{"formula": "Ac8ScCr7O24", "sg": "P-1, No. 2", "case": "(011) facet", "xc": "ML-r2SCAN+U", "VBM depth below vacuum [eV]": 4.03}
{"formula": "Ti5Pb2O12", "sg": "P2_1/m, No. 11", "case": "(100) facet", "xc": "ML-r2SCAN+U+rVV10", "VBM depth below vacuum [eV]": 5.68}
{"formula": "MgAl2SiP4", "sg": "P6_3, No. 173", "case": "(11-20) facet", "xc": "ML-r²SCAN", "VBM depth below vacuum [eV]": 5.75}
{"formula": "AgCdPO4", "sg": "Pnma", "case": "(110) surface", "xc": "ML-r²SCAN", "VBM depth below vacuum [eV]": 6.12}
{"formula": "SrCrTeO6", "sg": "P-31c, No. 163", "case": "(0001) facet", "xc": "ML-r2SCAN+U", "VBM depth below vacuum [eV]": 3.66}
{"formula": "CuAlSnSe4", "sg": "Imma, No. 74", "case": "(101) facet", "xc": "ML-GGA-PBEsol", "VBM depth below vacuum [eV]": 5.23}
{"formula": "Na2PbO2", "sg": "Pbcn, No. 60", "case": "(100) facet", "xc": "ML-r2SCAN+rVV10", "VBM depth below vacuum [eV]": 4.52}
{"formula": "Rb6Ti9SnO23", "sg": "P1, No. 1", "case": "(001) facet", "xc": "ML-r²SCAN", "VBM depth below vacuum [eV]": 4.78}